Surrogate-model predictions

Within ML-r²SCAN+rVV10, a TiSi<sub>2</sub>(010) [Fddd]/KO(111) stack (remark: this method failed a lab check: work of separation) is found to have a work of separation W<sub>sep</sub> of 0.93 J m⁻².

Mo(110) on top of O-terminated PtCoO<sub>2</sub>(01−11) (delafossite type) was studied in ML-r²SCAN+rVV10 (remark: this method has passed no lab check, and failed one on pairs that react), where its work of separation W<sub>sep</sub> equals 3.81 J m⁻².